Output of a DFT surrogate

## La2Sc8GaGe8SbC (P4mm)
ML-r2SCAN results
tensile modulus: 126 GPa

## AgH24W2C31ClO10 (P-1)
ML-r2SCAN+rVV10 shifted to the HSE06 gap results
lowest photon energy with direct absorption coefficient α_dir ≥ 1 μm⁻¹: 3.09 eV

## Cr4Ag2As3P (P3)
ML-r2SCAN+rVV10 results
absolute DOS spin polarization at EF: 6.5 %

## Ti3V10O16 (P1)
ML-r2SCAN+U shifted to the HSE06 gap results
589 nm refractive index: 3.07

## As2Se5 (P21/c), As on Se's site, in the growth that favours it most
ML-r2SCAN+rVV10 with HSE06 band edges results
remark: further charges may be stable
formation energy at the VBM for charge state +2: 0.60 eV

## Pnma CaZrO3 (010)/P-4m2 InGaAs2 (001) [zincblende (100)] heterostructure
ML-r2SCAN+rVV10 with HSE06 band edges results
CBO (film relative to the substrate): 1.97 eV

## MgInAs (P21/m)
ML-r2SCAN results
volume-normalised absorption cross-section of a small spherical particle in water over 400–700 nm: 9.00 μm²/μm³

## CsZnPuTe3 (Cmcm)
ML-r2SCAN+rVV10 results
ΔE to next CB (same spin): 0.03 eV

## SrCu2B2 (I4/mmm)
ML-r2SCAN results
imaginary part of the interband dielectric function at 1.5 eV: 12.8

## Bi3InTe6 (R3m)
ML-r2SCAN+rVV10 results
elastic stiffness constant C12: 24 GPa

## Ga8SbAs7 (Pmm2)
ML-r2SCAN results
phonon contribution to the Helmholtz free energy (T = 200 K): 9.3 meV per atom

## Sc2GaAlO6 (C2/m)
ML-r2SCAN results
electronic polarizability: 12.0 Å³ per formula unit

## CaAgAuIn (F-43m)
ML-r2SCAN results
elastic stiffness constant C11: 88 GPa

## SrSn2As2 (I4/mmm)
ML-r2SCAN results
lightness (L*): 73.2

## chalcopyrite lithium gallium selenide, Li vacancy (V(Li)), under the most favorable growth conditions for the defect
ML-r2SCAN+rVV10 with HSE06 band edges results
remark: further charges may be stable
formation energy at the VBM for charge state 0: 1.16 eV

## Zr3MoN5 (Cmcm)
ML-r2SCAN results
elastic stiffness constant C66: 144.2 GPa